1. amorphous Mo61Mg39 oxide: ML-r2SCAN (remark: a learned potential made the glass) static relative permittivity ε_r 11.7
2. amorphous Ta58Mg42 oxide: ML-r2SCAN (remark: a learned potential made the glass) static relative permittivity ε_r 15.7
3. amorphous 69.7SnO2–27.7ZrO2–2.6In2O3 (mol%): ML-r2SCAN (remark: a learned potential made the glass) static relative permittivity ε_r 16.3
4. amorphous Ge27Si13Se60: ML-r2SCAN (remark: a learned potential made the glass) static relative permittivity ε_r 11.1
5. amorphous 59.8SiO2–22Ga2O3–18.3SnO2 (mol%): ML-r2SCAN (remark: a learned potential made the glass) static relative permittivity ε_r 7.06
6. amorphous 81.9SnO2–14.5ZnO–3.6Ga2O3 (mol%): ML-r2SCAN (remark: a learned potential made the glass) static relative permittivity ε_r 14.5
7. amorphous 45.9Ta2O5–18La2O3–23BaO–13.1ZrO2 (mol%): ML-r2SCAN (remark: a learned potential made the glass) static relative permittivity ε_r 18.6
8. amorphous 36.1Ta2O5–49.6SiO2–14.3La2O3 (mol%): ML-r2SCAN (remark: a learned potential made the glass) static relative permittivity ε_r 13.2
9. amorphous Ta40Ti32Mo28 oxide: ML-r2SCAN (remark: a learned potential made the glass) static relative permittivity ε_r 20.0
10. amorphous 79Ga2O3–21Nb2O5 (mol%): ML-r2SCAN (remark: a learned potential made the glass) static relative permittivity ε_r 13.0
11. amorphous Sb24Si11Se65: ML-r2SCAN (remark: a learned potential made the glass) static relative permittivity ε_r 15.8
12. amorphous 90.7HfO2–9.3Nb2O5 (mol%): ML-r2SCAN (remark: a learned potential made the glass) static relative permittivity ε_r 20.1
13. amorphous Ba42Ni37Ti21 oxide: ML-r2SCAN (remark: a learned potential made the glass) static relative permittivity ε_r 14.3
14. amorphous In71Sn23Si6 oxide: ML-r2SCAN (remark: a learned potential made the glass) static relative permittivity ε_r 15.2
15. amorphous Si76La15Mg9 oxide: ML-r2SCAN (remark: a learned potential made the glass) static relative permittivity ε_r 6.87
16. amorphous Te24Se57As19: ML-r2SCAN (remark: a learned potential made the glass) static relative permittivity ε_r 16.5
17. amorphous Ge68N20H6O6 (mass density 2.493 g cm⁻³): ML-r2SCAN (remark: a learned potential made the glass) static relative permittivity ε_r 19.4
18. amorphous 43.3SnO2–39.8WO3–17Al2O3 (mol%): ML-r2SCAN (remark: a learned potential made the glass) static relative permittivity ε_r 10.8
19. amorphous 57.1MgO–23.6P2O5–19.3Li2O (mol%): ML-r2SCAN (remark: a learned potential made the glass) static relative permittivity ε_r 7.31
20. amorphous B42In14Bi25S19: ML-r2SCAN (remark: a learned potential made the glass) static relative permittivity ε_r 22.5
21. amorphous 57GeO2–21.2Al2O3–21.8TeO2 (mol%): ML-r2SCAN (remark: a learned potential made the glass) static relative permittivity ε_r 8.5
22. amorphous B47Ti49Si4 (mass density 2.369 g cm⁻³): ML-r2SCAN (remark: a learned potential made the glass) static relative permittivity ε_r 16.7
23. amorphous 78SiO2–22La2O3 (mol%): ML-r2SCAN (remark: a learned potential made the glass) static relative permittivity ε_r 10.7
24. amorphous Ta46Al42Si12 oxide: ML-r2SCAN (remark: a learned potential made the glass) static relative permittivity ε_r 10.9